# Output of a DFT surrogate for possibly hypothetical materials (not simulated directly)

| Crystal | Symmetry | Theory | Remark | Predicted electronic band gap [eV] |
|---|---|---|---|---|
| Li₁₀Ca₂Mg₃Hg₃I₂₀ | No. 9 | ML-GW (G0W0@HSE06) | - | 4.12 |
| SrBa2Sn3Te6 | P-3m1 | ML-HSE06 | - | 1.65 |
| ZnMnO3 | R-3 | ML-DD-r2SCANH with spin-orbit coupling | - | 3.50 |
| Na₃LuF₆ | No. 146 | ML-HSE06 | - | 8.50 |
| Fr₁₀Hf₂In₅PbCl₅ | No. 36 | ML-HSE06 | - | 0.42 |
| NaDy₃Ta₃Mo₂P₂O₂₄ | No. 15 | ML-DD-r2SCANH with spin-orbit coupling | 4f levels left out | 3.66 |
| FeVW6Se16 | Amm2 | ML-HSE06+D3 | - | 0.10 |
| MgScN | No. 166 | ML-HSE06 | - | 0.00 |
| K2Mg3SiAs4 | C222 | ML-HSE06 | - | 1.67 |
| HgZn₆O₇ | No. 146 | ML-HSE06 | - | 1.59 |
| RbThSe₂F | No. 11 | ML-G0W0 with spin-orbit coupling | - | 4.13 |
| Tl₄Mg₃Cl₁₀ | No. 139 | ML-HSE06 | - | 4.78 |
| La₂H₄Br | No. 166 | ML-HSE06 | - | 0.00 |
| SmPS | No. 62 | ML-HSE06 | 4f levels left out | 0.68 |
| Ba₄La₄NdB₃O₁₆ | No. 18 | ML-HSE06 | 4f levels left out | 5.28 |
| Al₂CrInS₆ | No. 148 | ML-HSE06+D3 | - | 2.41 |
| CrH₂₅C₃₄N₃O₇ | No. 63 | ML-HSE06 | - | 2.44 |
| KLi₂Gd₂BiH₆O₃ | No. 2 | ML-GW (G0W0@r2SCAN) | - | 3.53 |
| NaAmTe₂ | No. 166 | ML-HSE06 | - | 0.00 |
| LiLuP₂N₆ | No. 15 | ML-HSE06 | - | 4.54 |
| Ba₃GdTmLu₂O₉ | No. 185 | ML-HSE06 | 4f levels left out | 4.35 |
| Ba₃Tl₂CdGeTeSe₆ | No. 160 | ML-HSE06 | - | 1.17 |
| FeTi2NbO8 | Cmmm | ML-HSE06 | - | 3.10 |
| TiZnAu | No. 129 | ML-HSE06 | - | 0.00 |